ML estimates for real and hypothetical materials (not first-principles results):

When amorphous Si-Ge-O-N (cation ratio Si:Ge = 75:25, N/(N+O) = 0.5) is calculated with ML-r²SCAN (remark: a learned potential made the glass), the total dielectric constant (electronic + ionic) is 6.9.